Estimates from a network trained on simulations for known or invented materials (not first-principles results):

| Crystal | Space group | Case | Theory | Remark | Ionisation energy [eV] |
|---|---|---|---|---|---|
| monoclinic scandium aluminate | C2/c | (100) surface, from the bulk band edges | ML-r2SCAN | - | 7.2 |
| K2TcF6 | P-3m1 | (10-13) surface, from the bulk band edges | ML-r2SCAN | - | 7.0 |
| Cu2GaAlTe4 | I-4 | (101) surface, from the bulk band edges | ML-HSE06 | - | 5.3 |
| Sr4MgNi4Sb2O14 | P1 | (010) surface, from the bulk band edges | ML-HSE06 | - | 5.7 |
| monoclinic potassium cerium silver selenide KCeAgSe3 | P2_1/m | (001) surface, from the bulk band edges | ML-r2SCAN+rVV10 | - | 4.5 |
| rhombohedral aluminum rhodium fluoride AlRhF6 | R-3 | (10-11) surface, from the bulk band edges | ML-r2SCAN | - | 8.4 |
| In2Te3 | Imm2 | (110) surface, from the bulk band edges | ML-r2SCAN+rVV10 | - | 5.3 |
| monoclinic cesium rubidium tin oxide Cs3RbSnO4 | P2_1/c | (001) surface, from the bulk band edges | ML-r2SCAN | - | 3.1 |
| orthorhombic zinc titanium tin oxide Zn2Ti2SnO7 | Cmcm | (310) surface, from the bulk band edges | ML-r2SCAN | - | 6.0 |
| monoclinic terbium tantalate | C2/c | (010) surface, from the bulk band edges | ML-HSE06 | 4f levels left out | 8.6 |
| monoclinic chromium rhenium oxide Cr2ReO5 | C2/c | (100) surface, from the bulk band edges | ML-HSE06 | - | 5.2 |
| UO3 | C2/m | (100) surface, from the bulk band edges | ML-HSE06 | - | 8.6 |
| monoclinic bismuth titanate | Pc | (010) surface, from the bulk band edges | ML-HSE06 | - | 7.2 |
| Mn3Sn4(N2H4)2(OH)2S8 | P-1 | (100) surface, from the bulk band edges | ML-r2SCAN+rVV10 | - | 4.8 |
| Ba4SrS5 | R-3m | (10-17) surface, from the bulk band edges | ML-HSE06 | - | 5.0 |
| monoclinic cadmium indium fluoride CdInF5 | C2/c | (10-1) surface, from the bulk band edges | ML-r2SCAN | - | 9.3 |